1. orthorhombic Y2ZnGe in Amm2: ML-DFT (r2SCAN) color coordinate L* 71.8
2. monoclinic LaSi3As5 in Cm: ML-r²SCAN+rVV10 cohesive energy per atom 4.24 eV per atom
3. triclinic Li4MnNb2WO12 in P1: ML-DFT (r2SCAN) valence-band Fröhlich constant 3.8
4. trigonal BaCoIO6 in P312: ML-r²SCAN + spin-orbit coupling conduction-band spin splitting 12.1 meV